Estimated by a model fitted to DFT

Q: What does estimated r2SCAN give for Lu migration by the interstitial mechanism in WSe2 (space group P63/mmc) (bulk 2H, charge +3)?
A: The migration barrier is 1.58 eV.

Q: What does estimated HSE06 give for Sc_i migration in zircon-type ZrSiO4 (1+ charge state)?
A: The migration barrier is 0.24 eV.

Task: estimate the ML-predicted r2SCAN result for migration of the Sn_C–v_C pair in 3C-SiC (2- charge state).
Answer: migration barrier 5.25 eV

Task: estimate the ML-estimated r2SCAN result for Sb_i migration in rhombohedral LiTaO3 (5+ charge state).
Answer: migration barrier 3.36 eV

Task: estimate the surrogate HSE06 result for Mo_i migration in ordered zinc-blende InGaAs2 (neutral charge state).
Answer: migration barrier 0.8 eV

Task: estimate the ML-estimated HSE06 result for C_i migration in ordered zinc-blende SiGe (2+ charge state).
Answer: migration barrier 0.87 eV

Q: What does estimated r2SCAN give for Ca_i migration in rhombohedral YOF (2+ charge state)?
A: The migration barrier is 1.94 eV.

Task: estimate the estimated r2SCAN result for migration of the Mo_Au–v_Au pair in Au.
Answer: migration barrier 1.04 eV